# Properties predicted by machine learning (not calculations)

When Ca2Pt4AlGe3 [P-4m2, No. 115] is calculated with ML-r2SCAN meta-GGA, the plasma frequency ω_p is 4.7 eV.

When AgRh5Se8 [Pmmn, No. 59] is calculated with ML-r2SCAN meta-GGA, the plasma frequency ω_p is 1.1 eV.

When Rh2Zn2Ge [P4/mbm] is calculated with ML-r2SCAN meta-GGA, the plasma frequency ω_p is 5.0 eV.

We ran ML-r2SCAN meta-GGA on Cd2Ga5V3 [Ibam, No. 72] and found that its plasma frequency ω_p is 2.2 eV.

When Ti2Pd9Ge [P4/mmm, No. 123] is calculated with ML-r2SCAN, from the Fermi surface, the mean free-carrier plasma frequency ω_pl is 2.1 eV.

We ran ML-r2SCAN meta-GGA on IrCuAl2 [P4/mmm] and found that its plasma frequency ω_p is 5.6 eV.

We ran ML-r2SCAN meta-GGA on YV2Ga [P4/mmm, No. 123] and found that its plasma frequency ω_p is 2.3 eV.

We ran ML-r2SCAN meta-GGA on Ti8Si [I4/mmm, No. 139] and found that its plasma frequency ω_p is 2.4 eV.

When Pt3Sb2Te2 [C2/m, No. 12] is calculated with ML-r2SCAN+rVV10, from the Fermi surface, the mean free-carrier plasma frequency ω_pl is 4.2 eV.

When Hf3PdGa2MgIn2 [Amm2, No. 38] is calculated with ML-r2SCAN meta-GGA, the plasma frequency ω_p is 2.6 eV.

When Sr2AlCuIr2 [C2/c] is calculated with ML-r2SCAN meta-GGA, the plasma frequency ω_p is 2.7 eV.

When Zr3Mn [P6_3/mmc, No. 194] is calculated with ML-r2SCAN meta-GGA, the plasma frequency ω_p is 2.7 eV.

We ran ML-r2SCAN meta-GGA on YCo2InGe2 [Pmc2_1, No. 26] and found that its plasma frequency ω_p is 1.9 eV.

When ZrNiRhIn [F-43m, No. 216] is calculated with ML-r2SCAN meta-GGA, the plasma frequency ω_p is 2.6 eV.

We ran ML-r2SCAN meta-GGA on Ni5RhIn3Sn3 [Pmm2] and found that its plasma frequency ω_p is 4.9 eV.

When Mo2B [I4/mcm, No. 140] is calculated with ML-r2SCAN, from the Fermi surface, the mean free-carrier plasma frequency ω_pl is 5.9 eV.